Rough figures, taken from calculations and perturbed at random

Calculations on B on Al's site next to O on N's site in wurtzite AlN [P63mc] with approximate HSE06 yield an E_bind (B(Al)× + O(N)′ -> (B(Al)-O(N))′, energy cost of separating the pair) of 1.45 eV. Calculations on the W-Sc pair (W(Hf)–Sc(Hf)) in monoclinic HfO₂ with approximate HSE06 yield a (−/2−) charge transition level above the VBM of 5.07 eV. With approximate HSE06, we obtain for the Hf-C pair (Hf(Al)–C(O)) in α-Al₂O₃ [No. 167] an E_bind (neutral pair from neutral constituents, energy cost of separating the pair) of 3.7 eV. Calculations on the As-Al pair (As(Si)–Al(Si)) in α-quartz SiO₂ [No. 154] with approximate HSE06 yield a (+/0) charge transition level above the VBM of 0.7 eV. With approximate HSE06, we obtain for B on C's site next to O on C's site in 4H-SiC [P63mc] an E_bind (B(C)′ + O(C)× -> (B(C)-O(C))′, energy cost of separating the pair) of 0.74 eV.